Crystal & Symmetry & Theory & Imaginary dielectric function ε$_{2}$(633 nm) \\
\hline
ScLaAsSe & R3m & ML-r²SCAN+rVV10 & 3 \\